Machine-learning estimates for real and hypothetical materials (not first-principles results).

In2HgSe25S2 (space group P31m); ML-r²SCAN+rVV10; modulus of rigidity (G) 9.5 GPa
Nb2O5 (space group I-4); ML-r²SCAN+U; modulus of rigidity (G) 51 GPa
Cs2TlInSb2 (space group #2); ML-r²SCAN+rVV10; modulus of rigidity (G) 7.4 GPa
Mn3Ir (space group #47); ML-r2SCAN; modulus of rigidity (G) 75 GPa
CaLaMo4Ga4 (space group P4/mmm); ML-r2SCAN; modulus of rigidity (G) 52 GPa
CaZnCo (space group #12); ML-r²SCAN+rVV10; modulus of rigidity (G) 27.4 GPa
Ca2SnSbP (space group #11); ML-r²SCAN+rVV10; modulus of rigidity (G) 18.1 GPa
TiPd2Hf (space group I4/mmm); ML-r2SCAN; modulus of rigidity (G) 42.8 GPa
ScFeSb2O8 (space group #4); ML-r2SCAN; modulus of rigidity (G) 99 GPa
ScV3N6 (space group #193); ML-r2SCAN; modulus of rigidity (G) 97 GPa
La2YMgSiN5 (space group #2); ML-r²SCAN+rVV10; modulus of rigidity (G) 75 GPa
Ag3Mg2AsO6 (space group #193); ML-r2SCAN; modulus of rigidity (G) 44.4 GPa
Ag21Mo7Pt3Se28S2 (space group #215); ML-r²SCAN+rVV10; modulus of rigidity (G) 8.2 GPa
NbNi2Bi (space group #129); ML-r2SCAN; modulus of rigidity (G) 20.7 GPa
V6Cr5Ru (space group Immm); ML-r2SCAN; modulus of rigidity (G) 75 GPa
Ba5SbNb3O13 (space group #107); ML-r2SCAN; modulus of rigidity (G) 58 GPa
CdGeTe3 (space group #148); ML-r²SCAN+D4; modulus of rigidity (G) 11.6 GPa
Cu4Ra11Te13 (space group #8); ML-r2SCAN; modulus of rigidity (G) 15.9 GPa
La2MnRh3As4 (space group #115); ML-r2SCAN; modulus of rigidity (G) 47.3 GPa
VSnGeTePb (space group #155); ML-r²SCAN+rVV10; modulus of rigidity (G) 27.5 GPa
LiCaMnSbO6 (space group C2); ML-r²SCAN+U; modulus of rigidity (G) 63 GPa
ScBe2AgB2O8 (space group #2); ML-r2SCAN; modulus of rigidity (G) 82 GPa
SrAgO2 (space group #12); ML-r2SCAN; modulus of rigidity (G) 34.6 GPa
Ba2Ir6B (space group #38); ML-r2SCAN; modulus of rigidity (G) 62 GPa
Ag3HgGeTeAsO6 (space group #146); ML-r2SCAN; modulus of rigidity (G) 20.8 GPa
BaLaY3Si3Se13 (space group P-3); ML-r2SCAN; modulus of rigidity (G) 17.6 GPa
LaYMg2Au4 (space group R-3m); ML-r2SCAN; modulus of rigidity (G) 24.7 GPa
HfTiInO (space group P-3m1); ML-r²SCAN+rVV10; modulus of rigidity (G) 78 GPa
Ge2TcO6 (space group #60); ML-r²SCAN+U; modulus of rigidity (G) 134 GPa
HfCaZn2 (space group #123); ML-r2SCAN; modulus of rigidity (G) 40.1 GPa
NaCuGeSb (space group #129); ML-PBEsol; modulus of rigidity (G) 17.3 GPa
Ru3Sr2O8 (space group #12); ML-r2SCAN; modulus of rigidity (G) 38.1 GPa